Surrogate-model predictions

Formula  Method  Remark  Result
TiW(110) [Fd-3m] [bcc (110)]/Nb3Au(110) [Pm-3n]  estimated r2SCAN+rVV10  -  interface separation energy 4.71 J/m2
NiGe(001) [Pnma]/MoGe2(101) [Pnma]  estimated r2SCAN+rVV10  -  interface separation energy 3.25 J/m2
Zn(10-10) [P63/mmc]/NbTe2(20-1) [C2/m]  estimated r2SCAN+rVV10  -  interface separation energy 0.62 J/m2
LaPb3(110) [Pm-3m]/ZrC(100) [Fm-3m]  estimated r2SCAN+rVV10  -  interface separation energy 1.58 J/m2
R-3m SrCN2(01-12) on I-42d CuGaSe2(110)  estimated r2SCAN+rVV10  -  interface separation energy 0.91 J/m2
ScPt3(100) [Pm-3m]/BaHfN2(001) [P4/nmm]  estimated r2SCAN+rVV10  this method failed a lab check: work of separation  interface separation energy 2.1 J/m2
BN(110) [F-43m]/KSmS2(0001) [R-3m]  estimated r2SCAN+rVV10  -  interface separation energy 0.33 J/m2
film of NiAl(110) on ZnWO4(010)  estimated r2SCAN+rVV10  this method failed a lab check: a work of adhesion's change between two substrates  work of interfacial separation per unit area 1.05 J/m2
Fd-3m YIr2(111) on Pnma TcP3(100)  estimated r2SCAN+rVV10  this method failed a lab check: work of separation  interface separation energy 3.44 J/m2
I4/mmm HfH2(112) on Fm-3m PbS(100)  estimated r2SCAN+rVV10  this method failed a lab check: work of separation  interface separation energy 1.64 J/m2
TiC(100) [Fm-3m]/SrTe(100) [Fm-3m]  estimated r2SCAN+rVV10  this method failed a lab check: work of separation  interface separation energy 0.48 J/m2
YCu5(0001) [P6/mmm]/ZnTe(111)A [F-43m]  estimated r2SCAN+rVV10  this method failed a lab check: work of separation  interface separation energy 1.66 J/m2